A fitted model's guesses for possibly hypothetical materials:

ML-r²SCAN predicts that Co–W–Si–B glass (66 at.% Co, 3 at.% W, 21 at.% Si and 10 at.% B) (remark: a learned potential made the glass) has a formation energy of -0.08 eV/atom. ML-r²SCAN+rVV10 predicts that amorphous SiSrYOx (Si:Sr:Y = 53:37:10) (remark: a learned potential made the glass) has a formation energy of -3.26 eV/atom. ML-r²SCAN gives Co–Si–B glass (67 at.% Co, 8 at.% Si and 25 at.% B) (remark: a learned potential made the glass) a formation energy of -0.05 eV/atom. ML-r²SCAN+rVV10 predicts that amorphous SnMgSiOx (Sn:Mg:Si = 64:27:9) (remark: a learned potential made the glass) has a formation energy of -2.11 eV/atom. ML-r²SCAN+rVV10 gives amorphous AlSiScHfOx (Al:Si:Sc:Hf = 45:28:19:8) (remark: a learned potential made the glass) a formation energy of -3.28 eV/atom. ML-r²SCAN+rVV10 gives amorphous Si-Ba-B-O-N (cation ratio Si:Ba:B = 70:16:14, N/(N+O) = 0.68) (remark: a learned potential made the glass) a formation energy of -1.67 eV/atom. ML-r²SCAN+rVV10 gives amorphous Ge–As–Te (24 at.% Ge, 35 at.% As and 41 at.% Te) (remark: a learned potential made the glass) a formation energy of 0.09 eV/atom. ML-r²SCAN+rVV10 gives amorphous Si-B-Al-O-N (cation ratio Si:B:Al = 68:19:13, N/(N+O) = 0.15) (remark: a learned potential made the glass) a formation energy of -2.57 eV/atom. ML-r²SCAN+rVV10 predicts that amorphous Zn–Te–Se (8 at.% Zn, 82 at.% Te and 10 at.% Se) (remark: a learned potential made the glass) has a formation energy of 0.04 eV/atom. ML-r²SCAN+rVV10 gives amorphous zirconium silicon titanium oxide (Si/(Zr+Si+Ti) = 0.39, Ti/(Zr+Si+Ti) = 0.11) (remark: a learned potential made the glass) a formation energy of -3.32 eV/atom. ML-r²SCAN+rVV10 gives Hf–Ge glass (88 at.% Hf and 12 at.% Ge) (remark: a learned potential made the glass) a formation energy of -0.08 eV/atom. ML-r²SCAN predicts that Cu–Zr glass (82 at.% Cu and 18 at.% Zr) (remark: a learned potential made the glass) has a formation energy of -0.04 eV/atom. ML-r²SCAN+rVV10 gives amorphous Ge–Sb–Te–Se (8 at.% Ge, 40 at.% Sb, 31 at.% Te and 21 at.% Se) (remark: a learned potential made the glass) a formation energy of -0.03 eV/atom. ML-r²SCAN+rVV10 predicts that amorphous Si49Mo26P25 oxynitride with 26% N (remark: a learned potential made the glass) has a formation energy of -2.19 eV/atom. ML-r²SCAN+rVV10 gives amorphous Al33Si27Ca24B16 oxide (remark: a learned potential made the glass) a formation energy of -3.10 eV/atom. ML-r²SCAN+rVV10 gives amorphous Sc-Al-O-N (cation ratio Sc:Al = 63:37, N/(N+O) = 0.2) (remark: a learned potential made the glass) a formation energy of -3.14 eV/atom. ML-r²SCAN+rVV10 predicts that amorphous AlSiInOx (Al:Si:In = 75:16:9) (remark: a learned potential made the glass) has a formation energy of -3.02 eV/atom. ML-r²SCAN+rVV10 gives amorphous Ta–Sb–S (15 at.% Ta, 40 at.% Sb and 45 at.% S) (remark: a learned potential made the glass) a formation energy of -0.36 eV/atom. ML-r²SCAN+rVV10 gives amorphous Hf49Zr23Ti18Ba10 oxide (remark: a learned potential made the glass) a formation energy of -3.63 eV/atom. ML-r²SCAN+rVV10 gives amorphous Cu58Ti30Te12 oxide (remark: a learned potential made the glass) a formation energy of -1.98 eV/atom. ML-r²SCAN+rVV10 predicts that amorphous SnWOx (Sn:W = 54:46) (remark: a learned potential made the glass) has a formation energy of -1.96 eV/atom. ML-r²SCAN+rVV10 gives amorphous ZrTaAlOx (Zr:Ta:Al = 60:23:17) (remark: a learned potential made the glass) a formation energy of -3.44 eV/atom. ML-r²SCAN gives amorphous Fe53Co32B15 (remark: a learned potential made the glass) a formation energy of 0.04 eV/atom. ML-r²SCAN+rVV10 predicts that amorphous Si-Al-O-N (cation ratio Si:Al = 71:29, N/(N+O) = 0.3) (remark: a learned potential made the glass) has a formation energy of -2.37 eV/atom.